Surrogate-model predictions

{"formula": "c-silicon", "case": "F_i-K_i pair", "xc": "estimated HSE06 hybrid DFT", "remark": "shallow levels aren't counted", "(2+/0) CTL below the CBM [eV]": 0.8}
{"formula": "monoclinic HfO2", "sg": "P21/c", "case": "Mg on Hf's site next to interstitial Ni", "xc": "ML-predicted HSE06 hybrid DFT", "remark": "shallow levels aren't counted", "(−/2−) CTL below the CBM [eV]": 1.79}
{"formula": "alpha-Al2O3", "sg": "R-3c", "case": "Cd on Al's site next to Zr on Al's site", "xc": "ML-predicted HSE06 hybrid DFT", "remark": "shallow levels aren't counted", "(−/2−) CTL below the CBM [eV]": 0.39}
{"formula": "β-silicon nitride", "sg": "P6_3/m, #176", "case": "P_Si-K_i pair", "xc": "ML-predicted HSE06 hybrid DFT", "remark": "shallow levels aren't counted", "(2+/0) CTL below the CBM [eV]": 2.87}